ML-r²SCAN+rVV10 with HSE06 band edges gives monolayer α-In2Se3 (tetrahedral In down) on TiN(110) (remark: this method failed a lab check) an electron barrier of 0.3 eV.
ML-DFT (r2SCAN) predicts that SrMg4O5 in #36 has a static dielectric constant of 10.
ML-r²SCAN with HSE06 band edges gives a NbRh/Ga2AsSb(001) Schottky contact (remark: this method failed a lab check) an electron barrier of 0.1 eV.
ML-r²SCAN+U gives MnSi2B2O8 in #14 a formation energy of -2.8 eV per atom.